Machine-learned estimates follow: all values approximate what the named method would give, and none is a calculation or measurement. Some random noise has been added.

With surrogate HSE06, the defect binding energy (pair and separate parts all uncharged, positive means bound) for a complex of the Sb-on-Zr substitution and interstitial Pt at nearest-neighbour separation in Hf0.5Zr0.5O2 in hafnia's polar orthorhombic form, with Hf and Zr in alternate (001) planes is 1.23 eV.
For reference, the surrogate HSE06 defect binding energy (pair and separate parts all uncharged, positive means bound) for Ti at an interstitial site adjacent to a single Hf interstitial in zinc-blende AlAs is about 0.7 eV.
For a system consisting of one S atom in an interstitial position immediately neighbouring a single Zn atom replacing Hf in Hf0.5Zr0.5O2 in hafnia's polar orthorhombic form, with Hf and Zr in alternate (001) planes, the surrogate HSE06 neutral-pair binding energy is 3.34 eV.
The predicted complex binding energy (sum of the two neutral formation energies minus that of the neutral pair) for W at a site normally held by Sc as a nearest neighbour of one Sb atom in place of a host O atom in bixbyite Sc2O3, using surrogate HSE06, is 0.3 eV.
We consider the first-neighbour pair formed by substitutional Sc on the Mo site and S at a site normally held by Se in monolayer MoSe2, for which the surrogate HSE06 pair binding energy (energy of the isolated neutral defects minus that of the neutral pair) is about 0.5 eV.
[surrogate HSE06] The pair binding energy for substitutional Ti on the C site immediately neighbouring a vacancy in C (Fd-3m) (remark: all defects neutral) is about 7.15 eV.
Note that the surrogate HSE06 neutral-pair binding energy for the first-neighbour pair formed by one Ni atom in an interstitial position and a single As atom replacing Te in zinc-blende CdTe is 1.5 eV.
With surrogate HSE06, the defect-pair binding energy (all species neutral, positive for attraction) for a defect pair in BAs with the Na_i defect next to one Br atom in place of a host As atom is 1.07 eV.
Surrogate HSE06 predicts the binding energy (separated minus paired, all defects neutral) for rutile TiO2 with substitutional La on the Ti site sitting right next to the Si_O substitutional defect to be 1.7 eV.
The short answer is that the surrogate HSE06 neutral-pair binding energy for a vacant B site next to Br at a site normally held by As in BAs (F-43m) is 3.0 eV.
System: a complex of substitutional N on the O site and substitutional Li on the Al site at nearest-neighbour separation in LaAlO3; functional: surrogate HSE06; pair binding energy (energy of the isolated neutral defects minus that of the neutral pair): -0.3 eV.
For a single Ag interstitial and P at a site normally held by S in adjacent positions in the zinc-blende ZnS lattice, the neutral complex binding energy expected from surrogate HSE06 is 3.23 eV.
The short answer is that the surrogate HSE06 pair binding energy (energy of the isolated neutral defects minus that of the neutral pair) for orthorhombic Si2N2O containing one Ag atom in place of a host N atom and an empty O lattice site as nearest neighbours is 2.94 eV.
In surrogate HSE06, the neutral complex binding energy associated with 4H-SiC containing the Li interstitial and a single Pd interstitial as nearest neighbours is 2.14 eV.
We consider an adsorbed Ta atom immediately neighbouring La occupying one Mo site in monolayer MoS2, for which the surrogate HSE06 association energy (energy released on pairing, with all species neutral) is 1.47 eV.
Our surrogate HSE06 estimate of the neutral binding energy (referenced to the two isolated neutral defects, positive if pairing is favoured) for monolayer MoSe2 containing one O atom in place of a host Se atom and Pd on the Mo sublattice as nearest neighbours is 0.19 eV.
